# A fitted model's guesses for real and hypothetical materials (not calculations)

ML-r²SCAN+rVV10 run on Sb2Te2Se(0001) [R-3m] covered by HfRu(110) [Pm-3m] finished: interface dipole = 0.24 eV
ML-r²SCAN+rVV10 run on Cc Cu2SiSe3(010) on C2/c LaNbO4(010) finished: interface dipole = 1.21 eV
ML-r²SCAN+rVV10 run on Fm-3m SrF2(110) on I4/mmm Ca4Bi2O(001) finished: interface dipole = -2.13 eV
ML-r²SCAN+rVV10 run on P21/m Ir4Si5(001) on R-3m LiCoO2(10-14) finished: interface dipole = 0.76 eV
ML-r²SCAN+rVV10 run on ZnTiO3(10-14) [R-3] covered by LiTl(110) [Pm-3m] finished: interface dipole = -0.89 eV
ML-r²SCAN+rVV10 run on Pm-3m VTc(110) on Fd-3m La2Zr2O7(110) finished: interface dipole = 1.97 eV
ML-r²SCAN+rVV10 run on RhF3(01-12) [R-3c] covered by NiB(111) [Cmcm] finished: interface dipole = -2.26 eV
ML-r²SCAN+rVV10 run on KBr(100) [Fm-3m] covered by MgCl2(0001) [P-3m1], coincidence cell 2 finished: interface dipole = -0.04 eV
ML-r²SCAN+rVV10 run on 6H SiC(0001)B covered by P(010) [Cmce] finished: interface dipole = -0.05 eV
ML-r²SCAN+rVV10 run on AlSb(100) [F-43m] covered by SrHfO3(101) [Pnma] finished: interface dipole = -1.93 eV
ML-r²SCAN+rVV10 run on P-3m1 Sc2C(0001) on P63/mmc BN(0001), fit 2 finished: interface dipole = 1.54 eV
ML-r²SCAN+rVV10 run on BaTe3(001) [P-42_1m] covered by MgAl2O4(100) [Fd-3m] finished: interface dipole = 0.40 eV
ML-r²SCAN+rVV10 run on GaPO4(0001) [P3_121] covered by AgAlS2(101) [I-42d], coincidence cell 2 finished: interface dipole = -0.75 eV
ML-r²SCAN+rVV10 run on Si3Ge(110) [P-4m2] [diamond structure (100)] covered by LaCrO3(100) [Pnma] finished: interface dipole = -1.45 eV
ML-r²SCAN+rVV10 run on InSe(0001) [R3m] covered by Co2Si(101) [Pnma] finished: interface dipole = -0.01 eV
ML-r²SCAN+rVV10 run on AlAs(111)A [F-43m] covered by TaSi2(0001) [P6_422] finished: interface dipole = -0.22 eV